A fitted model's guesses for real and hypothetical materials

formula, space group, system, functional, remark, result
zirconium trialuminide (101) contact on cubic gallium nitride (100), -, -, ML-r2SCAN+rVV10 with HSE06 band edges, this method failed a lab check, electron barrier 0.80 eV
Cs2Te3V, Cmcm, (1 3 0) surface plane, ML-DFT-r2SCAN, -, surface energy 0.14 J/m2
amorphous Ge47Ga11S42, -, -, ML-DFT-HSE06, a learned potential made the glass, estimated gap without tail states 1.85 eV
BeO7Si2Sr2, P-42_1m, "(2 1 0) surface plane, from the bulk band edges", ML-DFT-HSE06, -, ionization energy 7.51 eV
Rh5Sc2Sn, Pnma, -, ML-DFT-r2SCAN, -, estimated band gap 0.00 eV
InO4V, P2/c, "neutral vanadium vacancy, V-rich limit", ML-DFT-r2SCAN, -, defect formation energy 13.25 eV
a-Te0.64As0.27S0.09, -, -, an ML model of a learned potential, -, density 5.31 g/cm³
Sr3Zr2O7, Cmc21, -, ML-DFT-r2SCAN, -, electronic permittivity by r2SCAN 3.96
BeGe2Se9Si2, Amm2, -, ML-DFT-r2SCAN, -, electronic permittivity by r2SCAN 5.97
Ag2CaGeS4, P1, -, ML-DFT-r2SCAN, without LO-TO splitting, top optical phonon 396 cm-1
LaRuRhGa2, P4/mmm, -, ML-DFT-r2SCAN, -, plasma frequency 3.27 eV
Hg0.1875Zn0.8125S/GaAs on In0.125Ga0.875As(001), -, -, ML-HSE06 + spin-orbit coupling, this method failed a lab check, hole barrier from the first layer into the second -1.12 eV